Estimated by a model fitted to DFT

compound  functional  remark  result
film of MnBi(101̄0) [P6₃/mmc] on ZrMo₂(110) [Fd3̄m]  ML-predicted r2SCAN+rVV10  -  work of interfacial separation 2.64 J m⁻²
P63/mmc Zn(10-10) on Pm-3m FeNi3(100)  ML-predicted r2SCAN+rVV10  -  work of interfacial separation 3.71 J m⁻²
film of Bi₂TeO₆(010) [Cmce] on NdAlO₃(011̄2) [R3̄c]  ML-predicted r2SCAN+rVV10  -  work of interfacial separation 2.07 J m⁻²
film of WSi₂(001) [I4/mmm] on TiO(201̄) [C2/m]  ML-predicted r2SCAN+rVV10  -  work of interfacial separation 2.8 J m⁻²
film of CaF₂(110) [Fm3̄m] on DyNiSb(110) [F4̄3m]  ML-predicted r2SCAN+rVV10  -  work of interfacial separation 0.83 J m⁻²
P63/mmc Zr(10-11) on P-62m Pt2Ge(11-21)  ML-predicted r2SCAN+rVV10  -  work of interfacial separation 4.5 J m⁻²
film of CuAl₂(110) [I4/mcm] on Sb₂Te₃(0001) [R3̄m]  ML-predicted r2SCAN+rVV10  this method failed a lab check: work of separation  work of interfacial separation 0.65 J m⁻²
Al3Sc(111) on TiAl-ended Ti3AlN(001) (antiperovskite structure)  ML-predicted r2SCAN+rVV10  this method has passed no lab check, and failed one on pairs that react  work of separation (WoS) 2.51 J m⁻²
film of Ta₂C(011̄1) [P3̄m1] on ScSb(100) [Fm3̄m]  ML-predicted r2SCAN+rVV10  -  work of interfacial separation 2.21 J m⁻²
Cu(001) in contact with B-terminated YB₂(0001) (aluminium diboride structure)  ML-predicted r2SCAN+rVV10  this method has passed no lab check, and failed one on pairs that react  work of separation (WoS) 4.48 J m⁻²
film of GaP(110) [F4̄3m] on TlBiTe₂(101̄4) [R3̄m]  ML-predicted r2SCAN+rVV10  -  work of interfacial separation 0.55 J m⁻²
W(110) in contact with HfO₂(101) (tetragonal zirconia structure)  ML-predicted r2SCAN+rVV10  this method failed a lab check: a work of adhesion's change between two substrates  work of separation (WoS) 1.8 J m⁻²
film of Os(0001) [P6₃/mmc] on In₂Ge₂O₇(010) [C2/m]  ML-predicted r2SCAN+rVV10  this method failed a lab check: work of separation  work of interfacial separation 1.83 J m⁻²
P63/mmc K3Bi(0001) on Cmcm InBr(010)  ML-predicted r2SCAN+rVV10  -  work of interfacial separation 0.47 J m⁻²
film of YGa₂(0001) [P6/mmm] on Cs₂ZrCl₆(111) [Fm3̄m]  ML-predicted r2SCAN+rVV10  this method failed a lab check: work of separation  work of interfacial separation 0.63 J m⁻²
Cmcm ScGe2(021) on I4/m Nb5Se4(100)  ML-predicted r2SCAN+rVV10  -  work of interfacial separation 1.11 J m⁻²
film of SrSe(100) [Fm3̄m] on PtO₂(110) [Pnnm]  ML-predicted r2SCAN+rVV10  -  work of interfacial separation 1.22 J m⁻²
film of HoHg(100) [Pm3̄m] on AlN(112̄0) [P6₃mc]  ML-predicted r2SCAN+rVV10  this method failed a lab check: work of separation  work of interfacial separation 2.82 J m⁻²
Fd-3m Si(110) on Pa-3 RuS2(100)  ML-predicted r2SCAN+rVV10  -  work of interfacial separation 2.1 J m⁻²
Rh(001) in contact with TiAl-terminated Ti₃AlN(111) (antiperovskite structure)  ML-predicted r2SCAN+rVV10  this method has passed no lab check, and failed one on pairs that react  work of separation (WoS) 6.14 J m⁻²
film of HfZrO₄(001) [P1̄] [baddeleyite (001)] on Na₂HgO₂(001) [I4/mmm]  ML-predicted r2SCAN+rVV10  -  work of interfacial separation 0.74 J m⁻²
film of CoB(110) [Pnma] on Ta₂Si(101) [I4/mcm]  ML-predicted r2SCAN+rVV10  -  work of interfacial separation 5.21 J m⁻²
R-3m CuAlO2(01-12) on F-43m LiZnN(110)  ML-predicted r2SCAN+rVV10  -  work of interfacial separation 0.91 J m⁻²
R-3m LaCuO2(01-12) on Pmn21 Cu2CdGeS4(010)  ML-predicted r2SCAN+rVV10  -  work of interfacial separation 0.71 J m⁻²